Learned estimates of DFT results for possibly hypothetical materials (not calculations):

With ML-r²SCAN+rVV10, we obtain for K4Y3DySe8 (R-3m, no. 166) an ab-plane effective electron mass of 0.53 mₑ.
Calculations on Ca3InS4Cl (P4/m, no. 83) with ML-r²SCAN+rVV10 yield an ab-plane effective electron mass of 0.61 mₑ.
With ML-r2SCAN, we obtain for KAuF6 (R-3, no. 148) an ab-plane effective electron mass of 9.8 mₑ.
Calculations on NiTeF6 (R-3, no. 148) with ML-r²SCAN+U yield an ab-plane effective electron mass of 3.8 mₑ.